Machine-learning estimates, not calculations

## cubic YbIn(110) on hexagonal Mg(10-10)
estimated r2SCAN+rVV10 results
work of separation: 1.61 J/m²

## hexagonal GaN(10-10) on trigonal MgCl2(0001)
estimated r2SCAN+rVV10 results
work of separation: 0.28 J/m²

## Tl(0001) in contact with SrF2(111)
estimated r2SCAN+rVV10 results
remark: this method failed a lab check: a work of adhesion's change between two substrates
work of separation: 0.3 J/m²

## orthorhombic TaB(001) on hexagonal Os(10-10)
estimated r2SCAN+rVV10 results
work of separation: 6.77 J/m²

## cubic ZrMo2(111) on cubic NdSb(100)
estimated r2SCAN+rVV10 results
work of separation: 2.57 J/m²

## hexagonal NbGe2(10-10) on orthorhombic HfSi(001)
estimated r2SCAN+rVV10 results
work of separation: 2.89 J/m²

## cubic TiTc(111) on hexagonal Li3P(10-10)
estimated r2SCAN+rVV10 results
remark: this method failed a lab check: work of separation
work of separation: 2.38 J/m²

## P63/mmc Ru(10-11) on P6/mmm MgB2(10-11)
estimated r2SCAN+rVV10 results
work of separation: 4.33 J/m²

## P63/mmc Hf(0001) on Fd-3m LuIr2(111)
estimated r2SCAN+rVV10 results
work of separation: 6.01 J/m²

## Ni(001) in contact with MgWO4(−111)
estimated r2SCAN+rVV10 results
remark: this method failed a lab check: a work of adhesion's change between two substrates
work of separation: 1.34 J/m²

## trigonal BaMg2As2(0001) on hexagonal MoTe2(0001)
estimated r2SCAN+rVV10 results
work of separation: 0.38 J/m²

## cubic TbZn(110) on tetragonal AgTcO4(112)
estimated r2SCAN+rVV10 results
remark: this method failed a lab check: work of separation
work of separation: 3.41 J/m²

## hexagonal NbGe2(10-10) on TaN(10-10) (P-6m2)
estimated r2SCAN+rVV10 results
work of separation: 1.97 J/m²

## tetragonal MnIr(112) on cubic Pt(100)
estimated r2SCAN+rVV10 results
work of separation: 4.77 J/m²

## hexagonal AgAlO2(11-20) on monoclinic Nb2O5(001)
estimated r2SCAN+rVV10 results
work of separation: 1.35 J/m²

## orthorhombic V2C(110) on cubic ZrB12(110)
estimated r2SCAN+rVV10 results
work of separation: 5.87 J/m²

## orthorhombic Nb2C(100) on cubic KI(110)
estimated r2SCAN+rVV10 results
remark: this method failed a lab check: work of separation
work of separation: 0.87 J/m²

## cubic YPtSb(110) on monoclinic HfSe3(001)
estimated r2SCAN+rVV10 results
work of separation: 0.98 J/m²

## Cmcm ScSi(010) on P6/mmm TaB2(10-12)
estimated r2SCAN+rVV10 results
work of separation: 2.67 J/m²

## Rh(111) in contact with Ti2N(111)
estimated r2SCAN+rVV10 results
remark: this method has passed no lab check, and failed one on pairs that react
work of separation: 4.47 J/m²

## tetragonal MoSi2(101) on cubic Y2O3(110)
estimated r2SCAN+rVV10 results
remark: this method failed a lab check: work of separation
work of separation: 1.37 J/m²

## Ccce AuSn4(001) on Cmcm InVO4(010)
estimated r2SCAN+rVV10 results
remark: this method failed a lab check: work of separation
work of separation: 1.04 J/m²

## Fm-3m Al(100) on F-43m LiZnP(110)
estimated r2SCAN+rVV10 results
remark: this method failed a lab check: work of separation
work of separation: 0.98 J/m²

## F-43m AlSb(111)B on P63mc CdS(0001)A
estimated r2SCAN+rVV10 results
work of separation: 1.57 J/m²